Estimates from a network trained on simulations for materials that may not exist:

At the ML-r2SCAN+D3 level, melt-quenched amorphous Se-Sb-In-Ge (24 at.% Sb, 8 at.% In and 3 at.% Ge, balance Se) (remark: a learned potential made the glass) shows a per-atom formation energy of -0.2 eV per atom.

According to ML-r²SCAN, melt-quenched amorphous SiAlYON (23.9 at.% Si, 11 at.% Al, 4.3 at.% Y, 41.4 at.% O and 19.5 at.% N) (remark: a learned potential made the glass) has a per-atom formation energy of -2.4 eV per atom.

At the ML-r²SCAN level, melt-quenched amorphous SiSrON (27.9 at.% Si, 10.3 at.% Sr, 53.1 at.% O and 8.7 at.% N) (remark: a learned potential made the glass) shows a per-atom formation energy of -2.7 eV per atom.

According to ML-r²SCAN, amorphous Si82La13Ta5 oxide (remark: a learned potential made the glass) has a per-atom formation energy of -3.0 eV per atom.

According to ML-r²SCAN, melt-quenched amorphous TaTiON (27.1 at.% Ta, 2.4 at.% Ti, 67.1 at.% O and 3.5 at.% N) (remark: a learned potential made the glass) has a per-atom formation energy of -2.7 eV per atom.

At the ML-r²SCAN level, amorphous Sb67Ta19Al14 oxynitride with 30% N (remark: a learned potential made the glass) shows a per-atom formation energy of -1.6 eV per atom.

At the ML-r²SCAN level, amorphous Al60Sb40 oxynitride with 39% N (remark: a learned potential made the glass) shows a per-atom formation energy of -1.8 eV per atom.

At the ML-r2SCAN+D3 level, melt-quenched amorphous S-Ge-Se (31 at.% Ge and 20 at.% Se, balance S) (remark: a learned potential made the glass) shows a per-atom formation energy of -0.2 eV per atom.

At the ML-r²SCAN level, melt-quenched amorphous strontium silicon magnesium oxide (Sr<sub>0.67</sub>Si<sub>0.29</sub>Mg<sub>0.04</sub>O<sub>1.29</sub>) (remark: a learned potential made the glass) shows a per-atom formation energy of -3.1 eV per atom.

According to ML-r2SCAN+D3, melt-quenched amorphous Te-As-Sb (29 at.% As and 17 at.% Sb, balance Te) (remark: a learned potential made the glass) has a per-atom formation energy of 0.1 eV per atom.

According to ML-r²SCAN, melt-quenched amorphous ScSiON (30.5 at.% Sc, 9.1 at.% Si, 53.1 at.% O and 7.2 at.% N) (remark: a learned potential made the glass) has a per-atom formation energy of -3.2 eV per atom.

According to ML-r²SCAN, melt-quenched amorphous magnesium yttrium silicon titanium oxide (Mg<sub>0.47</sub>Y<sub>0.26</sub>Si<sub>0.16</sub>Ti<sub>0.11</sub>O<sub>1.4</sub>) (remark: a learned potential made the glass) has a per-atom formation energy of -3.2 eV per atom.

At the ML-r²SCAN level, melt-quenched amorphous SiAlSrON (17.2 at.% Si, 16.8 at.% Al, 6 at.% Sr, 49.3 at.% O and 10.8 at.% N) (remark: a learned potential made the glass) shows a per-atom formation energy of -2.7 eV per atom.

At the ML-r2SCAN+D3 level, melt-quenched amorphous Se-Sb-Si-As (27 at.% Sb, 21 at.% Si and 18 at.% As, balance Se) (remark: a learned potential made the glass) shows a per-atom formation energy of -0.1 eV per atom.

At the ML-r²SCAN level, amorphous Mg46As28Al26 oxide (remark: a learned potential made the glass) shows a per-atom formation energy of -2.7 eV per atom.

According to ML-r²SCAN, amorphous Ge95Ta5 oxynitride with 9% N (remark: a learned potential made the glass) has a per-atom formation energy of -2.0 eV per atom.